Estimated by a model fitted to DFT

Task: estimate the ML-estimated HSE06 result for As in place of one Hf atom next to Sr in place of one Hf atom in polar orthorhombic HfO2.
Answer: defect-pair binding energy for As_Hf(+1) + Sr_Hf(-2) → As_Hf–Sr_Hf(-1) 0.94 eV

Task: estimate the ML-estimated HSE06 result for a Ge_Al substitution paired with interstitial N in α-Al2O3.
Answer: Fermi-level-dependent binding energy at the conduction band's bottom -0.4 eV

Q: What does ML-estimated HSE06 give for a nearest-neighbor pair of a copper interstitial and an O_C substitution in 3C-SiC?
A: The binding energy of the pair in charge state +3 is -0.91 eV.

Q: What does surrogate HSE06 give for a complex of Zn at a Si site and a Fe atom at an interstitial site in Si-I?
A: The binding energy of the complex formed via Zn_Si(-1) + Fe_i(+1) → Zn_Si–Fe_i(0) is 1.3 eV.